# Machine-learning estimates for real and hypothetical materials

ErBi2O4I in P4/mmm, O on I's site by ML-HSE (remark: further charges may be stable; 4f levels left out) -> (+1/0) CTL above the VBM 0.63 eV
As8Ge23Sb24Se6Te39 glass by an ML model of a learned potential -> density (d) 5.60 g/cm³
CaFeSb4O12 in No. 7 by ML-r²SCAN+U -> G 75 GPa
Fm-3m Al(100) on Pnma YScO3(001) by ML-r²SCAN+rVV10 (remark: this method failed a lab check) -> separation work 1.55 J/m2
Y0.5Bi0.5ScO3/Sr0.5Pb0.5TiO3 on GdScO3(001) by an ML model of a dielectric-dependent hybrid + SOC (remark: this method failed a lab check) -> Ev(first layer) - Ev(second layer) -0.04 eV
NaZnSb in No. 216 by ML-r²SCAN -> electronic dielectric constant 12.9
NaCaVO4 in Cmcm by ML-r²SCAN -> compression modulus 81 GPa
ZnS (001) with a NbRh overlayer by ML-r²SCAN -> areal energy density of the interface 0.65 J/m2
Si0.4Al0.3B0.22Ti0.08O1.74 glass by ML-r²SCAN+rVV10 (remark: a learned potential made the glass) -> Young's modulus (Y) 68 GPa
amorphous Si0.6Zn0.4O1.6 on Si3Ge by ML-r²SCAN with hybrid band edges (remark: a learned potential made the glass; this method failed a lab check) -> electron injection barrier 1.59 eV
Rb2AgBr3Cl in No. 38 by ML-r²SCAN+rVV10 -> predicted E_gap 0.30 eV
AlMoO3 in No. 11 by ML-HSE -> electronic dielectric constant 3.94
Pt (001) on top of MoSi2 (001) by ML-r²SCAN+rVV10 (remark: this method failed a lab check) -> ideal work of separation (W_sep) 5.15 J/m2
Ti3Al on amorphous HfSiO4 by ML-r²SCAN (remark: a learned potential made the glass; this method failed a lab check) -> effective work function of the metal on the dielectric 3.94 eV
3C-SiC (100) with a CaGe2 overlayer by ML-r²SCAN with HSE06 band edges (remark: this method failed a lab check) -> electron Schottky barrier 0.35 eV
MgCu6Zn5 in No. 40, (110)-oriented surface by ML-r²SCAN -> work function 4.44 eV